Surrogate-model predictions

- CdSb-type ZnAs (100) on top of rhombohedral KLaO₂ (101̄4): ML-estimated r²SCAN+rVV10 work of separation per unit area 0.55 J/m²
- P-3m1 HfS2(0001) on P-3m1 Li2CeP2(10-11): ML-estimated r²SCAN+rVV10 work of separation per unit area 0.37 J/m²
- B2 TbMg (100) on top of tetragonal CdZnTe₂ (100) [zincblende (110)]: ML-estimated r²SCAN+rVV10 (remark: this method failed a lab check: work of separation) work of separation per unit area 2.08 J/m²
- TaN (101̄0) [P6̄m2] on top of cubic KZnF₃ (100): ML-estimated r²SCAN+rVV10 (remark: this method failed a lab check: work of separation) work of separation per unit area 1.32 J/m²
- R-3m PtCoO2(0001) on P-3m1 CaMg2Sb2(0001): ML-estimated r²SCAN+rVV10 (remark: this method failed a lab check: work of separation) work of separation per unit area 2.92 J/m²
- SrF₂ (111) (fluorite structure)/Al (111) interface: ML-estimated r²SCAN+rVV10 (remark: this method failed a lab check: a work of adhesion's change between two substrates) interface separation energy 0.43 J/m²
- cubic CuI (100) on top of orthorhombic RuP₂ (101): ML-estimated r²SCAN+rVV10 work of separation per unit area 0.93 J/m²
- tetragonal Nb₄O₅ (201) on top of monoclinic Ag₂SiS₃ (101̄): ML-estimated r²SCAN+rVV10 (remark: this method failed a lab check: work of separation) work of separation per unit area 0.95 J/m²
- Fm-3m Pd(100) on Ibam Ti6Ge5(011): ML-estimated r²SCAN+rVV10 work of separation per unit area 4.45 J/m²
- hexagonal ZrB₂ (101̄1) on top of orthorhombic CaAg (111): ML-estimated r²SCAN+rVV10 work of separation per unit area 1.9 J/m²
- hexagonal Al₅C₃N (0001) on top of cubic CsF (100): ML-estimated r²SCAN+rVV10 work of separation per unit area 0.59 J/m²
- cubic CeO₂ (110) on top of C-type Gd₂O₃ (110): ML-estimated r²SCAN+rVV10 work of separation per unit area 2.45 J/m²
- cubic Fe₃O₄ (100) on top of B2 VTc (110): ML-estimated r²SCAN+rVV10 work of separation per unit area 2.77 J/m²
- trigonal Sm₂O₂S (011̄1) on top of tetragonal InGaSb₂ (100) [zincblende (110)]: ML-estimated r²SCAN+rVV10 work of separation per unit area 0.39 J/m²
- cubic SrO (100) on top of SiC (110) [F4̄3m]: ML-estimated r²SCAN+rVV10 work of separation per unit area 1.21 J/m²
- Fm-3m Pt(100) on Pm-3m NbIr3(111): ML-estimated r²SCAN+rVV10 work of separation per unit area 5.04 J/m²
- hexagonal Tm (0001) on top of orthorhombic Pd₇Se₄ (110): ML-estimated r²SCAN+rVV10 work of separation per unit area 3.9 J/m²
- RuSi (110) (caesium chloride structure)/Sb (0001) interface: ML-estimated r²SCAN+rVV10 (remark: this method has passed no lab check, and failed one on pairs that react) interface separation energy 1.12 J/m²
- C15 NdMg₂ (111) on top of tetragonal CaMoO₄ (101): ML-estimated r²SCAN+rVV10 (remark: this method failed a lab check: work of separation) work of separation per unit area 1.33 J/m²
- C49 ZrSi₂ (010) on top of cubic TmMg (110): ML-estimated r²SCAN+rVV10 work of separation per unit area 3.22 J/m²
- tetragonal CuAu (101) on top of fcc Rh (110): ML-estimated r²SCAN+rVV10 work of separation per unit area 3.31 J/m²
- CsCl-type NdZn (110) on top of monoclinic Cu₂SiS₃ (010): ML-estimated r²SCAN+rVV10 (remark: this method failed a lab check: work of separation) work of separation per unit area 1.87 J/m²
- TiSi (210) (FeB structure)/Rh (001) interface: ML-estimated r²SCAN+rVV10 (remark: this method has passed no lab check, and failed one on pairs that react) interface separation energy 4.99 J/m²
- tetragonal Ti₄O₅ (101) on top of orthorhombic LaYO₃ (100): ML-estimated r²SCAN+rVV10 (remark: this method failed a lab check: work of separation) work of separation per unit area 2.04 J/m²